Estimated by a model fitted to DFT

## K(110)/rutile-structured SnO2(110) interface
ML-predicted r2SCAN+rVV10 results
remark: this method failed a lab check: a work of adhesion's change between two substrates
interfacial cleavage energy: 1.47 J m-2

## rock-salt KF(100) deposited on cubic AlAs(100)
ML-predicted r2SCAN+rVV10 results
work of separation (WoS): 0.67 J m-2

## rock-salt ThSe(100) deposited on tetragonal ZrAl3(001)
ML-predicted r2SCAN+rVV10 results
work of separation (WoS): 2.29 J m-2

## hcp Tl(10-11) deposited on tetragonal Sn(101)
ML-predicted r2SCAN+rVV10 results
work of separation (WoS): 0.95 J m-2

## A15 Nb3Au(110) deposited on cubic CdS(110)
ML-predicted r2SCAN+rVV10 results
remark: this method failed a lab check: work of separation
work of separation (WoS): 2.56 J m-2

## CuAu(101)/TaN-ended TaN(10−11) (tungsten carbide type) interface
ML-predicted r2SCAN+rVV10 results
remark: this method has passed no lab check, and failed one on pairs that react
interfacial cleavage energy: 2.4 J m-2

## P63/mcm Zr5Si3(10-10) on I-42d MgSiAs2(110)
ML-predicted r2SCAN+rVV10 results
remark: this method failed a lab check: work of separation
work of separation (WoS): 2.53 J m-2

## fcc Pd(110) deposited on orthorhombic InI(010)
ML-predicted r2SCAN+rVV10 results
remark: this method failed a lab check: work of separation
work of separation (WoS): 1.95 J m-2

## hexagonal Zr5Al3C(0001) deposited on bcc Ta(111)
ML-predicted r2SCAN+rVV10 results
work of separation (WoS): 5.16 J m-2

## Pm-3m SrHg(110) on P31c Si3N4(10-10)
ML-predicted r2SCAN+rVV10 results
remark: this method failed a lab check: work of separation
work of separation (WoS): 2.33 J m-2

## R-3m LiPb(10-11) on Cmc21 Cs2Se3(010)
ML-predicted r2SCAN+rVV10 results
remark: this method failed a lab check: work of separation
work of separation (WoS): 0.74 J m-2

## cubic FeRh(110) deposited on bcc Cs(110)
ML-predicted r2SCAN+rVV10 results
work of separation (WoS): 0.95 J m-2

## hexagonal Sc5Ge3(0001) deposited on bcc Ta(111)
ML-predicted r2SCAN+rVV10 results
work of separation (WoS): 3.85 J m-2

## cubic MgPd(100) deposited on cubic CdTe(100)
ML-predicted r2SCAN+rVV10 results
remark: this method failed a lab check: work of separation
work of separation (WoS): 1.65 J m-2

## P63/mmc ZrNi3(0001) on P-3m1 Sc2C(0001)
ML-predicted r2SCAN+rVV10 results
work of separation (WoS): 3.35 J m-2

## R-3 CaSnF6(01-12) on R-3 MgTiO3(0001)
ML-predicted r2SCAN+rVV10 results
work of separation (WoS): 0.58 J m-2